Surrogate-model predictions for known or invented materials (not calculations).

ML-r²SCAN+rVV10 with HSE06 band edges run on rhombohedral Sb₂Te₃(0001) on cubic InP(111)A, coincidence cell 4 finished: valence offset (film less substrate) = -0.03 eV
ML-r²SCAN+rVV10 with HSE06 band edges run on cubic GeTe(111) on tetragonal AuI(001), coincidence cell 2 finished: valence offset (film less substrate) = 1.01 eV
ML-r²SCAN+rVV10 with HSE06 band edges run on trigonal MgI₂(0001) on tetragonal InGaSb₂(100) [zincblende (110)] finished: valence offset (film less substrate) = -2.39 eV
ML-r²SCAN+rVV10 with HSE06 band edges run on cubic CdSe(111)A on X₁-La₂SiO₅(010) finished: valence offset (film less substrate) = 2.01 eV
ML-r²SCAN+rVV10 with HSE06 band edges run on Fm-3m Xe(100) on I41/a AgTcO4(112) finished: valence offset (film less substrate) = -0.53 eV
ML-r²SCAN+rVV10 with HSE06 band edges run on tetragonal Ga₂AsP(100) [zincblende (110)] on orthorhombic PbCl₂(001) finished: valence offset (film less substrate) = 2.71 eV
ML-r²SCAN+rVV10 with HSE06 band edges run on cubic ZnSe₂(100) on tetragonal GeO₂(110) finished: valence offset (film less substrate) = 3.07 eV
ML-r²SCAN+rVV10 with HSE06 band edges run on hexagonal MoSe₂(0001) on cubic PbTe(100) finished: valence offset (film less substrate) = -0.56 eV